Estimates for ideal, clean interfaces

With ML-estimated r2SCAN+rVV10, we obtain for a Nb(100)/WN(10-10) stack an interfacial work of separation of 3.8 J/m^2.
Calculations on a ScRh₃(110)/Bi₂MgO₆(110) stack with ML-estimated r2SCAN+rVV10 (remark: this method failed a lab check: work of separation) yield an interfacial work of separation of 4.9 J/m^2.
Calculations on a ZrC(100)/Ni₂B(101) stack with ML-estimated r2SCAN+rVV10 yield an interfacial work of separation of 3.5 J/m^2.
With ML-estimated r2SCAN+rVV10, we obtain for a Na(110)/AlSb(100) stack (remark: this method failed a lab check: work of separation) an interfacial work of separation of 1 J/m^2.
Calculations on a HfS₂(0001)/wurtzite CuI(10-10) stack with ML-estimated r2SCAN+rVV10 yield an interfacial work of separation of 0.2 J/m^2.
With ML-estimated r2SCAN+rVV10, we obtain for a Cu(110)/AgTcO₄(112) stack (remark: this method failed a lab check: work of separation) an interfacial work of separation of 1.5 J/m^2.
Calculations on a CuScO₂(11-20)/Si(100) stack with ML-estimated r2SCAN+rVV10 yield an interfacial work of separation of 1.9 J/m^2.
With ML-estimated r2SCAN+rVV10, we obtain for the Pb(111)/Bi₂O₃(010) (bismite type) interface (remark: this method failed a lab check: a work of adhesion's change between two substrates) an interfacial work of separation of 0.5 J/m^2.
With ML-estimated r2SCAN+rVV10, we obtain for an Er(10-11)/FeAl₆(100) stack an interfacial work of separation of 2.9 J/m^2.
Calculations on Fd-3m LaPt2(110) on Pm-3m PaIr3(100) with ML-estimated r2SCAN+rVV10 yield an interfacial work of separation of 3.7 J/m^2.
With ML-estimated r2SCAN+rVV10, we obtain for a Ta₆S(001)/BaSb₂O₆(10-11) stack (remark: this method failed a lab check: work of separation) an interfacial work of separation of 4.1 J/m^2.
With ML-estimated r2SCAN+rVV10, we obtain for an YH₂(110)/AgI(110) stack (remark: this method failed a lab check: work of separation) an interfacial work of separation of 1.2 J/m^2.
Calculations on a KI(100)/orthorhombic perovskite BaTiO₃(100) stack with ML-estimated r2SCAN+rVV10 yield an interfacial work of separation of 0.4 J/m^2.
Calculations on Pnma LaGaO3(100) on Pnma SrSnO3(101) with ML-estimated r2SCAN+rVV10 yield an interfacial work of separation of 1.8 J/m^2.
With ML-estimated r2SCAN+rVV10, we obtain for an YbIn(100)/Ho₂O₂Se(01-11) stack (remark: this method failed a lab check: work of separation) an interfacial work of separation of 1.7 J/m^2.
Calculations on P63mc InN(11-20) on P-3m1 BaMg2P2(10-11) with ML-estimated r2SCAN+rVV10 yield an interfacial work of separation of 1.4 J/m^2.